Surrogate-model predictions

* hafnon, HfSiO4, P_O-V_O pair carrying total charge +1: ML-predicted r2SCAN energy barrier for diffusion (excluding formation) 2.53 eV